## HfSnZnOx glass (Hf:Sn:Zn = 49:43:8)
ML-r2SCAN with HSE06's shift results
remark: a learned potential made the glass; this method failed a lab check
estimated Tauc gap energy E_T: 3.68 eV

## triclinic AlNd2FeO6 (space group P-1)
ML-r2SCAN+U results
heat of formation: -3.24 eV/atom

## monoclinic O2H8MnN10 (space group P21)
ML-r2SCAN+rVV10 results
CBM effective mass: 9.6 mₑ

## rhombohedral Ca2MnSi5Mo4Pt6 (space group R-3)
ML-r²SCAN results
estimated E_g: 0.00 eV

## trigonal Sn4Mn6Zr2O11 (space group P3m1)
ML-r2SCAN+rVV10 results
estimated E_g: 0.00 eV

## orthorhombic Zn2Ag2O5 (space group Pna21)
ML-HSE06 results
estimated E_g: 1.90 eV

## Cs2HfSeI4 (space group P4/mmm)
ML-r2SCAN+rVV10 results
modulus of elasticity in shear: 9.6 GPa

## PaCoC (space group P42/mmc), (102) surface
ML-r²SCAN results
work function: 3.19 eV

## RhSn2/O-terminated diamond(001) Schottky contact
ML-r2SCAN with HSE06 band edges results
remark: this method failed a lab check
electron Schottky barrier: 3.20 eV

## Fm-3m ThN(100) on R-3m Ba3As2O8(01-12)
ML-r2SCAN+rVV10 with HSE06 band edges results
remark: this method failed a lab check
electron Schottky barrier: 0.84 eV

## Cr(110) on an YPO4(100) substrate
ML-r2SCAN+rVV10 results
remark: this method failed a lab check
reversible work per unit area to separate the interface into two free surfaces: 1.10 J/m²

## triclinic MgSn2Te3Rh3 (space group P1), Sn_i diffusion, path: the easiest
ML-r2SCAN on a learned potential's paths results
activation energy for migration: 0.47 eV

## InAsP (P fraction 0.8125)/GaSb heterojunction on a (001) InP substrate
ML-HSE06 with spin–orbit coupling results
remark: this method failed a lab check
valence band step from the second layer to the first layer: -1.14 eV

## amorphous Ge30La22Te30S18
ML-r2SCAN+rVV10 results
remark: a learned potential made the glass
mass density (ρ): 5.42 g/cm3

## crystalline Ta3MoMg4 on top of HfSiO4
ML-r²SCAN results
remark: a learned potential made the glass; this method failed a lab check
metal gate effective work function: 3.80 eV

## hexagonal ZnRbP (space group P63/mmc)
ML-r²SCAN results
r2SCAN electronic dielectric constant: 6.99